Surrogate-model predictions:

ML-r2SCAN run on AgSiBO4 [Pc], at 300 K finished: phonon thermal conductivity of the isotopically pure crystal = 3.9 W/(m K)
ML-r2SCAN run on Ag2CdGeS4 [Pmn21] finished: average lattice thermal conductivity κL at 300 K without isotope scattering (Boltzmann transport equation, r2SCAN) = 0.75 W/(m K)